Rough figures, taken from calculations and perturbed at random.

For the (0/+1) level relative to the valence band maximum for the C_Al–Y_Al complex in alpha-Al2O3, the approximate r²SCAN value is 4.1 eV.
Question: For a CaZrO3(010) [Pnma]/Al2O3(100) [C2/m] heterostructure, what is the valence band step from the substrate to the film in approximate r2SCAN+rVV10 with HSE06 band edges? Answer: about -0.1 eV.
We consider a Σ5 (100) twist boundary in copper with the atom at the spacious site removed, for which the approximate HSE06 (Ansatz, on a learned potential's structure, mesh ang: 32) segregation energy per defect is about -0.64 eV.
The approximate r2SCAN with HSE06 band edges result for the E_F − E_v at the interface of VPd3 on diamond(110) (remark: this method failed its lab check) is 0.94 eV.
[approximate r²SCAN] The interfacial segregation energy (Si bulk reference) for the Ge/Si(001) heterostructure with an interfacial Ge or Si atom replaced by Pb (areal density 1.69 × 10¹⁴ cm⁻²) is about -0.10 eV.
Approximate HSE06 + spin-orbit coupling predicts the valence band step from the second layer to the first layer for ZnS0.375Se0.625/Al0.875Ga0.125P0.6875Sb0.3125 on Ge(110) to be -1.00 eV.
Approximate HSE06 + spin-orbit coupling conduction band step from the first layer to the second layer for the Cd0.125Zn0.875O–Mg0.25Zn0.75O heterointerface, coherently strained to (10−10)-oriented GaN: 0.56 eV.
At the approximate HSE level, the (-4/-3) level relative to the valence band maximum for the C_O–Ti_Hf complex in ferroelectric orthorhombic HfO2 is about 5.76 eV.
In approximate r2SCAN (VASP, relaxed), the impurity segregation energy from the bulk associated with the antimony dopant replacing silicon at site 4 of atomic plane 4 (coordinated by 4 Si) at the interface between silicon and amorphous Ti0.50Si0.50, sample 1 is about -0.29 eV.
The approximate HSE number for the metastable (-3/-2) level's depth below the conduction band minimum of the C_B–C_B complex in zinc-blende BN is about 0.06 eV.
Q: What is the approximate HSE E_mig for 3D diffusion for Si migration by the interstitial mechanism in BAs (F-43m, zinc-blende, charge 0)? A: 1.93 eV.
Going by approximate r2SCAN+rVV10 with HSE06 band edges, the conduction band step from the bottom layer to the top layer for monolayer WTeS stacked on monolayer MoSi2N4 should be about -1.0 eV.
The value we adopt for the approximate HSE E_bind (E_F at the CBM, energy released on pairing) of the Al_Zn–Al_Zn complex in zinc-blende ZnSe (No. 216) is about -0.79 eV.
Estimated E_F − E_v at the interface for P6322 Ni3N(0001) on Pm-3m KMgF3(100) (remark: this method failed a lab check: a barrier's change between two metals on one substrate) (approximate r2SCAN+rVV10 with HSE06 band edges): about 5.37 eV.
